These calculated values have been blurred a little, so none is exact.

Approximate r2SCAN meta-GGA puts the upper bound on the migration barrier (within the (0 1 0) plane) for Pd_i diffusion in ordered ferroelectric ZrHfO4 (doubly positive) at 2.13 eV.
The entry for InAs/Al0.8125Ga0.1875As0.375Sb0.625 on GaSb(001) records the approximate HSE06+SOC hole barrier from the first layer into the second as -0.19 eV.
Based on approximate HSE06 hybrid DFT, the transition level below conduction band (+4/+2) for N on O's site next to Ti on Ga's site in β-Ga2O3 (C2/m) (remark: N_O–Ti_Ga(+4) may not be converged) is estimated at about 3.6 eV.
The approximate r2SCAN meta-GGA value of the lowest energy found relative to the nearest pair (charge +1, 3.23 Å apart) for In on Ga's site next to S on N's site in wurtzite GaN (P63mc) is -0.46 eV.
With exchange and correlation described by approximate r2SCAN+rVV10 with HSE06 band edges, the conduction offset (film less substrate) for the Zn2SnO4 (001) (Imma) [spinel (100)]/Bi2O2Se (101) (I4/mmm) heterointerface is about 0.93 eV.
When N at an interstitial site (N_i) in baddeleyite-type HfO2 (remark: N_i can rearrange into a lower defect) is treated with approximate HSE06 hybrid DFT, the transition level below conduction band (+2/+1) is about 3.3 eV.
Result for β-AlIn0.5Ga0.5O3/β-Al0.75Ga1.25O3 on β-Ga2O3(001) (remark: this method failed a lab check: barrier for holes), approximate dielectric-dependent hybrid+SOC level, hole barrier from the first layer into the second: 0.13 eV.
Question: For bismuth occupying Ge or Si lattice sites at the interface of germanium on (001)-oriented silicon (1.69×10¹⁴ per cm²), what is the segregation energy (from the interior of Si) in approximate r2SCAN meta-GGA? Answer: 0.0 eV.
Q: What is the approximate HSE06 hybrid DFT migration barrier (along [0 0 1]) for the La–vacancy pair moving on the Hf sublattice in monoclinic HfO2 (net charge -5)? A: 2.62 eV.
Here the binding energy (positive if they attract) (Fermi level at mid-gap) for a S–F defect pair (S_Si–F_i) in diamond cubic Si (Fd-3m) is given by approximate HSE06 hybrid DFT as 1.27 eV.
The table lists the approximate r2SCAN (VASP, on a learned potential's structure, coarse mesh) segregation energy per defect for the H-doped W Σ7(123) grain boundary (interstitial site 2) as about -1.05 eV.
